These notes report only estimates from a machine-learned model of what the named methods would give, not calculations or measurements. Some random noise has been added.

System: a Zn–Ti defect pair (Znᵢ–Ti_Si) in diamond cubic elemental silicon (Fd3̄m); functional: estimated HSE; Eb (energy released on pairing) for neutral pair from neutral constituents: 3.0 eV.
The estimated r²SCAN prediction for the segregation energy (final minus initial energy as the dopant leaves the semiconductor interior for the best interface site) of a substitutional selenium atom at the junction of Pt₃Sn and silicon(100) (remark: an idealized interface) is -2.0 eV.
Estimated HSE predicts the E_bind (neutral pair from neutral constituents, isolated defects minus complex) for the vacancy-tellurium pair (VSi–TeO) in alpha-quartz SiO2 (P3221) to be 7.4 eV.
With estimated HSE, the stepwise interstitial binding energy for the gold interstitial held at a single Bi4V defect in α-germanium (remark: all defects neutral) is 1.01 eV.
Within the estimated r²SCAN approximation, the relaxed interfacial work of separation for the lead(111)/B-terminated vanadium diboride (0001) (aluminium diboride type) junction incorporating boron at 0.86 monolayer coverage (remark: not checked against measurements) takes the value 0.8 J/m2.
The estimated r²SCAN data give the energy of segregation (dopant at the optimal interface site minus dopant in the semiconductor) for interstitial zirconium at the lutetium/SiGe(100) interface (remark: an idealized interface) as about -1.4 eV.
Density functional theory with estimated HSE puts the binding energy (positive if they attract) (between neutral defects) for a Te substitutional on O adjacent to Nb in an interstitial position in anatase TiO2 (I41/amd) at 1.0 eV.
Estimated HSE | the complex formed when niobium at an interstitial site joins the vacancy-dopant cluster Ge2V in diamond cubic Si (remark: all defects neutral) | stepwise interstitial binding energy | 3.1 eV
With estimated HSE, the binding energy for neutral defects (positive = bound) for the Sr-H pair (Sr_{Si}–H_{i}) in zinc-blende SiGe (ordered alloy phase) is about 1.8 eV.
